Approximate values: calculated results with some random noise added.

Approximate r²SCAN | Be_Ge or Be_Si at the interface between Si and the Si0.75Ge0.25(001) substrate (1.66×10¹⁴ per cm²) (remark: the alloy is an ordered stand-in) | interface segregation energy with respect to a bulk-like site in Si0.75Ge0.25 | about -0.01 eV
Modelling Cu on Ga's site next to Si on As's site in zinc-blende GaAs (F-43m) (remark: Cu_Ga–Si_As can rearrange into a lower defect) with approximate r²SCAN, one finds that the triple acceptor level (2-/3-) above E_v is 1.34 eV.
With exchange and correlation described by approximate HSE06, the complex binding energy (Ge_Al[+] + V_Al[2-] ⇌ (Ge_Al-V_Al)[-], isolated defects minus complex) for a pair made of Ge at the Al position and an Al vacancy in alpha-aluminum oxide (remark: Ge_Al–v_Al can rearrange into a lower defect; v_Al can rearrange into a lower defect) is about 1.34 eV.
We consider S at the O position in α-quartz silica (P3221, #154), for which the approximate HSE06 donor level (+/0) above E_v is about 1.48 eV.
The predicted complex binding energy (n-type limit, E_F = E_c, isolated defects minus complex) for a pair made of Ca at the Ga position and a N vacancy in alpha-gallium nitride, using approximate HSE06, is 1.18 eV.
Property: interface segregation energy with respect to a bulk-like site in In0.5Ga0.5P; system: Bi substituting for P at the In0.5Al0.5P/In0.5Ga0.5P(001) heterointerface (0.78×10¹⁴ per cm²); approximate r²SCAN value: about 0.0 eV.
In this work, the complex binding energy (p-type limit, E_F = E_v, isolated defects minus complex) for a pair made of Si at the Ga position and Sn at the In position in monoclinic IGZO (P2/m, #10, an ordered alloy) at the approximate HSE06 level is about -0.27 eV.
Turning to trigonal AgScSe2(10-12)/cubic Li3Sb(111), the approximate r2SCAN+rVV10 with HSE06 band edges valence band offset (AgScSe2 relative to Li3Sb) amounts to about -1.17 eV.
Q: What is the approximate r²SCAN 3D migration energy E_m (upper bound) for diffusion of La-site Mg via La vacancies in trigonal lanthana (P-3m1, #164, hexagonal, q = -4) (remark: The guest and the vacancy have formal charges of one sign, so they may repel, and be kept together only by the definition)? A: 2.21 eV.
The approximate HSE06 prediction for the acceptor level (0/-) below E_c of a pair made of Y at the Al position and an Al vacancy in wurtzite aluminum nitride (remark: Y_Al–v_Al can rearrange into a lower defect) is about 4.02 eV.
Entry for a pair made of Hf at the Zr position and N at the O position in monoclinic zirconium dioxide: approximate r²SCAN complex binding energy (Hf_Zr[0] + N_O[4+] ⇌ (Hf_Zr-N_O)[4+], isolated defects minus complex) = 0.28 eV.
Going by approximate r²SCAN, the work of adhesion W_ad for rigid separation for crystalline W3Lu in contact with amorphous HfO2, interfacial oxygen 7 nm⁻² (remark: a learned potential made the glass) should be 3.7 J m⁻².
Modelling Ag3Sb in contact with AlGaN2(000-1) (remark: this method failed its lab check) with approximate r2SCAN with HSE06 band edges, one finds that the n-SBH is 3.20 eV.
For interstitial F at the Ge/Si(110) interface (1.59×10¹⁴ per cm²), approximate r²SCAN gives the interfacial segregation energy (Si bulk reference) as about 0.00 eV.
